Machine-learning estimates, not calculations

Formula; Functional; Remark; Work of separation [J m⁻²]
tetragonal NbP(001)/body-centered tetragonal In(101) interface; ML-predicted r2SCAN+rVV10; -; 2.85
monoclinic Al2O3(100)/monoclinic Pb2O3(10-1) interface; ML-predicted r2SCAN+rVV10; -; 0.96
Pm-3m HoMg(100) on R-3c LaAlO3(01-12); ML-predicted r2SCAN+rVV10; this method failed a lab check: work of separation; 2.2
CuAu(101) on litharge-structured SnO(001); ML-predicted r2SCAN+rVV10; this method failed a lab check: a work of adhesion's change between two substrates; 1.01
trigonal CaMg2Sb2(0001)/rhombohedral AlF3(0001) interface; ML-predicted r2SCAN+rVV10; -; 1.1
rhombohedral Y2C(0001)/rhombohedral Ti8C5(01-12) interface; ML-predicted r2SCAN+rVV10; -; 2.36
cubic HoTl(110)/C15 YRh2(110) interface; ML-predicted r2SCAN+rVV10; -; 3.33
hexagonal Mg(10-10)/tetragonal ZrO2(101) interface; ML-predicted r2SCAN+rVV10; this method failed a lab check: work of separation; 0.91
orthorhombic ZrTe5(021)/trigonal BaSb2O6(10-11) interface; ML-predicted r2SCAN+rVV10; this method failed a lab check: work of separation; 0.22
tetragonal Mo2B(001)/hexagonal Tm(10-10) interface; ML-predicted r2SCAN+rVV10; -; 3.78
rhombohedral RbLuSe2(0001)/tetragonal AgGaSe2(101) interface; ML-predicted r2SCAN+rVV10; -; 0.32
tetragonal Mo3B2(100)/half-Heusler LiAlSi(110) interface; ML-predicted r2SCAN+rVV10; this method failed a lab check: work of separation; 2.79